ML estimates for possibly hypothetical materials (not simulated directly).

ML-r²SCAN with HSE06 band edges run on triclinic LiTi₆Tl₃N₆O₅ [No. 2], N vacancy defect, in the growth that favours it most (remark: further charges may be stable) finished: defect formation energy at mid-gap = 1.3 eV
an ML model of the study of a defect (r²SCAN, against HSE06's band edges) run on Ba2Y2O5 [C2/m], interstitial H (remark: further charges may be stable) finished: formation energy of the defect with the Fermi level at mid-gap, under growth conditions that favour it = 0.5 eV
ML-r²SCAN with HSE06 band edges run on rhombohedral boron trifluoride (BF₃) [No. 167], Cr substitutional on B, in the growth that favours it most (remark: further charges may be stable) finished: defect formation energy at mid-gap = 1.1 eV
ML-r²SCAN with HSE06 band edges run on orthorhombic Be₆Sn₂PdSe₆S₃ [No. 44], Tb substitutional on Pd, in the growth that favours it most (remark: further charges may be stable) finished: defect formation energy at mid-gap = 2.2 eV